Estimated by a model fitted to DFT

surrogate r2SCAN+rVV10 predicts that a film of tetragonal BaTiO3(110) on Ca3WO6(010) has a work of separation of 2.51 J/m².
surrogate r2SCAN+rVV10 gives a film of Al(111) on BaZnO2(0001) (remark: this method failed a lab check: work of separation) a work of separation of 1.26 J/m².
surrogate r2SCAN+rVV10 gives a film of Bi3Se4(0001) on Bi2Se3(0001) (remark: this method failed a lab check: work of separation) a work of separation of 0.33 J/m².
surrogate r2SCAN+rVV10 gives a film of ErMg(110) on NiB(111) a work of separation of 3.37 J/m².
surrogate r2SCAN+rVV10 predicts that R-3m CuGaO2(01-12) on P4/nmm AgLaOS(001) has a work of separation of 0.84 J/m².
surrogate r2SCAN+rVV10 predicts that a film of MoP2(010) on Dy(0001) has a work of separation of 3.33 J/m².
surrogate r2SCAN+rVV10 gives a film of Ho(0001) on Mg3Nb6O11(0001) (remark: this method failed a lab check: work of separation) a work of separation of 2.6 J/m².
surrogate r2SCAN+rVV10 predicts that a film of InGaP2(112) [zincblende (110)] on ZnSnP2(110) has a work of separation of 1.86 J/m².
surrogate r2SCAN+rVV10 gives a film of LaCu2(10-11) on Ca2SiO4(100) (remark: this method failed a lab check: work of separation) a work of separation of 1.13 J/m².
surrogate r2SCAN+rVV10 predicts that a film of ThTe(111) on La10Si8O3(10-10) has a work of separation of 1.93 J/m².
surrogate r2SCAN+rVV10 gives a film of Fe(111) on rhombohedral Al2O3(0001) (remark: this method failed a lab check: work of separation) a work of separation of 1.56 J/m².
surrogate r2SCAN+rVV10 predicts that Ir(111) on PbF2(111) (fluorite type) (remark: this method failed a lab check: a work of adhesion's change between two substrates) has a work of separation of 0.86 J/m².
surrogate r2SCAN+rVV10 predicts that Pm-3m K3AuO(100) on P21 HfZrO4(001) [ferroelectric hafnia (100)] has a work of separation of 0.68 J/m².
surrogate r2SCAN+rVV10 gives a film of SrTiN2(001) on LaRhO3(001) a work of separation of 1.25 J/m².
surrogate r2SCAN+rVV10 predicts that a film of NbAs2(001) on Sc5Ge3(10-10) has a work of separation of 3.11 J/m².
surrogate r2SCAN+rVV10 gives a film of BaAg5(10-10) on W2B(211) a work of separation of 2.34 J/m².
surrogate r2SCAN+rVV10 gives P-6m2 MoC(11-20) on Pm-3m NiAl(110) a work of separation of 3.35 J/m².
surrogate r2SCAN+rVV10 predicts that a film of Ac(111) on Cu3Ge(001) has a work of separation of 2.4 J/m².
surrogate r2SCAN+rVV10 gives a film of LaB6(111) on DyH2(111) a work of separation of 1.59 J/m².
surrogate r2SCAN+rVV10 predicts that a film of Ca4Al6O13(100) on CuAlTe2(001) has a work of separation of 1.12 J/m².
surrogate r2SCAN+rVV10 predicts that P63/m Nb3Te4(10-10) on I4/mmm SrGa4(103) has a work of separation of 1.11 J/m².
surrogate r2SCAN+rVV10 gives a film of RuB2(110) on AgAlSe2(110) (remark: this method failed a lab check: work of separation) a work of separation of 1.37 J/m².
surrogate r2SCAN+rVV10 predicts that a film of NbO(100) on Rh2P(110) has a work of separation of 3.64 J/m².
surrogate r2SCAN+rVV10 predicts that a film of TiSe2(0001) on Fe3C(010) has a work of separation of 1.81 J/m².